Rough figures, taken from calculations and perturbed at random.

Checked the approximate HSE06 binding energy (positive if they attract) (Fermi level at the valence band's top) for a complex of a P-for-Si substitution and the H interstitial in hafnon (HfSiO$_{4}$) and got -0.63 eV.
The table lists the approximate r2SCAN binding energy (positive if they attract) (F_S(+1) + W_Mo(0) → F_S–W_Mo(+1)) for a complex of a F-for-S substitution and a W-for-Mo substitution in 2H-MoS$_{2}$ (P6$_{3}$/mmc) as about 0.01 eV.
Q: What is the approximate HSE06 binding energy (positive if they attract) (Fermi level at the host's own trapped hole's level) for a complex of a Ga-for-In substitution and a Si-for-In substitution in bixbyite In$_{2}$O$_{3}$? A: about 0.9 eV.
We consider La on Hf's site next to Ti on Hf's site in HfZrO4 (Pc, an ordered alloy), for which the approximate HSE06 binding energy (positive if they attract) (Fermi level at the conduction band's bottom) is about -0.13 eV.
Approximate PBE0 binding energy (positive if they attract) (C_O(+1) + F_O(+1) → C_O–F_O(+2)) for C on O's site next to F on O's site in HfO2 (Pca21): about -0.2 eV.
Modelling a complex of a C-for-O substitution and a Ga-for-Zr substitution in monoclinic ZrO$_{2}$ with approximate PBE0, one finds that the binding energy (positive if they attract) (C_O(+2) + Ga_Zr(-1) → C_O–Ga_Zr(+1)) is 2.58 eV.
For a complex of a Te-for-P substitution and a Te-for-P substitution in 3C-GaP (remark: the host may rearrange around Te_P–Te_P(0)), the binding energy (positive if they attract) (Fermi level at the conduction band's bottom) at the approximate HSE06 level of theory is 0.26 eV.
Within approximate HSE06, the binding energy (positive if they attract) (Fermi level at mid-gap) for a complex of a Si-for-Ge substitution and the H interstitial in argutite (GeO$_{2}$) comes to about -0.2 eV.
We consider a complex of a B-for-Si substitution and a vanadium-for-Si substitution in 4H-SiC, for which the approximate r2SCAN binding energy (positive if they attract) (B_Si(-1) + vanadium_Si(0) → B_Si–vanadium_Si(-1)) is 0.1 eV.
